Output of a DFT surrogate for possibly hypothetical materials (not simulated directly).

With ML-r²SCAN+rVV10 and r²SCAN, we obtain for Zn3SeS2 (Fdd2) a size of hydrostatic d of 0.15 pC/N. With ML-DFT (r2SCAN), we obtain for Ga2MgSe2S2 (C2, monoclinic) a size of hydrostatic d of 0.23 pC/N. Calculations on Zn7HgTe8 (P321, trigonal) with ML-r²SCAN+rVV10 and r²SCAN yield a size of hydrostatic d of 0.06 pC/N. With ML-DFT (r2SCAN), we obtain for InMg2SbP4 (Pmn21, orthorhombic) a size of hydrostatic d of 0.46 pC/N. Calculations on V4Sc3LaO16 (C222, orthorhombic) with ML-DFT (r2SCAN) yield a size of hydrostatic d of 0.00 pC/N. With ML-DFT (r2SCAN), we obtain for CaBiO2F (P4mm, tetragonal) a size of hydrostatic d of 21.13 pC/N. With ML-DFT (r2SCAN), we obtain for ZnIn2Si2Ag4Se10 (Pm, monoclinic) a size of hydrostatic d of 1.82 pC/N. With ML-DFT (r2SCAN), we obtain for TaGa3Sr3Ge2O14 (P21, monoclinic) a size of hydrostatic d of 0.57 pC/N. Calculations on CdCaBaP2 (Cmc21, orthorhombic) with ML-r²SCAN+rVV10 and r²SCAN yield a size of hydrostatic d of 4.53 pC/N. Calculations on NiBa2Si2O7 (P-421m, tetragonal) with ML-r²SCAN and HSE06 yield a size of hydrostatic d of 0.00 pC/N. Calculations on SnAu2BaSeTe3 (P1, triclinic) with ML-r²SCAN+rVV10 and r²SCAN yield a size of hydrostatic d of 4.65 pC/N. Calculations on Ge3P4 (P31c, trigonal) with ML-DFT (r2SCAN) yield a size of hydrostatic d of 0.37 pC/N. Calculations on TaCu3SSe3 (R3m, rhombohedral) with ML-DFT (r2SCAN) yield a size of hydrostatic d of 0.84 pC/N. With ML-r²SCAN+rVV10 and r²SCAN, we obtain for Bi5LiS8 (F-43m, cubic) a size of hydrostatic d of 0.07 pC/N. Calculations on IrK2CsH6 (P213, cubic) with ML-DFT (r2SCAN) yield a size of hydrostatic d of 0.02 pC/N. With ML-r²SCAN+U and HSE06, we obtain for SnTiPtO6 (P42nm, tetragonal) a size of hydrostatic d of 0.81 pC/N.